Machine-learning estimates, not calculations

[ML-predicted r2SCAN+rVV10] P63/mmc V2AlC(0001) on Fm-3m Mg2Sn(111) (remark: this method failed a lab check: work of separation): work of separation = 2.51 J/m²
[ML-predicted r2SCAN+rVV10] Ni(001) deposited on Ti-terminated Ti2SnC(0001) (remark: this method has passed no lab check, and failed one on pairs that react): work of separation = 5.25 J/m²
[ML-predicted r2SCAN+rVV10] AgMg(110) deposited on B-terminated YB2(0001) (remark: this method has passed no lab check, and failed one on pairs that react): work of separation = 3.39 J/m²
[ML-predicted r2SCAN+rVV10] Pmmn TaNi3(010) on Fm-3m DyH2(110): work of separation = 2.92 J/m²
[ML-predicted r2SCAN+rVV10] Fd-3m MgCu2(111)/Fm-3m Au(110): work of separation = 3.2 J/m²
[ML-predicted r2SCAN+rVV10] Pm-3m VIr3(100)/Im-3m W(100): work of separation = 6.27 J/m²
[ML-predicted r2SCAN+rVV10] Fm-3m PbF2(111) on I41/amd Mg2NF(101): work of separation = 0.97 J/m²
[ML-predicted r2SCAN+rVV10] P-3m1 Ge2As2Te5(0001)/I4/mmm Pr2O2Te(101): work of separation = 0.45 J/m²
[ML-predicted r2SCAN+rVV10] P63/mcm Sc5Si3(0001)/Im-3m W(110): work of separation = 4.09 J/m²
[ML-predicted r2SCAN+rVV10] P-3m1 Ta2C(0001)/Immm Sr2PdO3(001) (remark: this method failed a lab check: work of separation): work of separation = 1.9 J/m²
[ML-predicted r2SCAN+rVV10] Cd(0001) deposited on C49-structured TiSi2(001) (remark: this method has passed no lab check, and failed one on pairs that react): work of separation = 1.29 J/m²
[ML-predicted r2SCAN+rVV10] Fm-3m DyH2(110)/Fm-3m Rh(100): work of separation = 3.12 J/m²
[ML-predicted r2SCAN+rVV10] P4/mbm Nb3Si2(110)/Cmcm BaPd(010): work of separation = 1.74 J/m²
[ML-predicted r2SCAN+rVV10] P63/mmc RhTe(10-10)/Pnma LaCrO3(100) (remark: this method failed a lab check: work of separation): work of separation = 0.57 J/m²
[ML-predicted r2SCAN+rVV10] P63/mmc Pr(0001)/Fm-3m SrSe(100) (remark: this method failed a lab check: work of separation): work of separation = 0.82 J/m²
[ML-predicted r2SCAN+rVV10] P4/mbm Nb3Si2(110) on P21 Te2O5(001) (remark: this method failed a lab check: work of separation): work of separation = 2.73 J/m²